{"formula": "amorphous Hf50Zr26Si24 oxide", "xc": "ML-r²SCAN+rVV10", "remark": "a learned potential made the glass", "formation energy E_f [eV/atom]": -3.51}
{"formula": "Ba2Zn3Al", "sg": "#69", "xc": "ML-r2SCAN", "formation energy per atom [eV/atom]": -0.20}
{"formula": "germanium monosulfide (GeS)", "sg": "#58", "case": "Br at the S position", "xc": "ML-r²SCAN with HSE06 band edges", "remark": "further charges may be stable", "E(0/+1) - E_VBM [eV]": 1.40}
{"formula": "Sc2ZnH2", "sg": "#139", "xc": "ML-r2SCAN", "shear modulus [GPa]": 53}
{"formula": "Re(0001)/single-layer antimonene contact", "xc": "ML-r²SCAN+rVV10", "work of separation without relaxation [J/m²]": 1.57}
{"formula": "SbCu3S2", "sg": "#12", "xc": "ML-r2SCAN", "predicted band gap [eV]": 0.00}
{"formula": "TiIr3/SiGe(100) interface", "xc": "ML-r2SCAN", "interfacial energy [J/m²]": 0.20}
{"formula": "glassy S10Si9Te38Ti43", "xc": "ML-r²SCAN+rVV10", "remark": "a learned potential made the glass", "modulus of elasticity in tension [GPa]": 52.6}
{"formula": "KMg4As3", "sg": "P4/mmm", "xc": "ML-r²SCAN+rVV10", "effective mass of electrons [mₑ]": 0.35}
{"formula": "In3SiHI8Cl", "sg": "#10", "xc": "ML-HSE06", "predicted band gap [eV]": 2.11}
{"formula": "Ba3HO4", "sg": "#2", "xc": "ML-r2SCAN", "average linear thermal expansion coefficient at 300 K [ppm/K]": 19.1}
{"formula": "face-centered cubic palladium", "case": "isolated Ag solute atom", "xc": "ML-r2SCAN", "heat of solution with respect to the pure elemental solute [eV]": -0.01}
{"formula": "iridium ditelluride (IrTe2)", "sg": "#58", "xc": "ML-r2SCAN", "average linear thermal expansion coefficient at 300 K [ppm/K]": 9.6}
{"formula": "CrIn2Cu6Si3S12", "sg": "#31", "xc": "ML-r²SCANh", "electronic part of the relative permittivity (ε_el)": 6.76}
{"formula": "Cs2Pb(SeO4)2 (20-25)", "sg": "#166", "case": "from the bulk band edges", "xc": "ML-HSE06", "valence band maximum below the vacuum level [eV]": 7.09}
{"formula": "anti-rutile-structured Ti2N(110) covered by Zn(0001)", "xc": "ML-r²SCAN+rVV10", "remark": "this method failed a lab check", "work of separation [J/m²]": 2.91}
{"formula": "rubidium hexachloroplatinate (Rb2PtCl6)", "sg": "#225", "case": "Cl-site vacancy", "xc": "ML-r²SCAN+rVV10 with HSE06 band edges", "remark": "further charges may be stable", "acceptor ionization energy (−1/0) [eV]": 3.03}
{"formula": "Sr3P4(110) (Fdd2) covered by Pd(111) (Fm-3m)", "xc": "ML-r²SCAN+rVV10 with HSE06 band edges", "remark": "this method failed a lab check", "electron injection barrier [eV]": 0.66}
{"formula": "La2Y4Al3C3", "sg": "C2/m", "case": "(100) surface", "xc": "ML-r2SCAN", "surface energy per unit area [J/m²]": 0.94}
{"formula": "TiRu(100) (Pm-3m)/La2O2Te(103) (I4/mmm) stack", "xc": "ML-r²SCAN+rVV10", "remark": "this method failed a lab check", "work of separation [J/m²]": 1.94}
{"formula": "La2Be2ZrO7", "sg": "#113", "xc": "ML-r2SCAN", "static ε_r": 16.5}
{"formula": "CaF2(111) (Fm-3m) covered by LaCu2(0001) (P6/mmm)", "xc": "ML-r²SCAN+rVV10 with HSE06 band edges", "remark": "this method failed a lab check", "electron injection barrier [eV]": 2.57}
{"formula": "K5Ni6O12", "sg": "#1", "xc": "ML-r2SCAN", "high-frequency dielectric constant ε_∞ (r2SCAN)": 4.75}
{"formula": "Ti3InGe4As2S7 (001)", "sg": "#139", "xc": "ML-r²SCAN+rVV10", "surface energy per unit area [J/m²]": 0.26}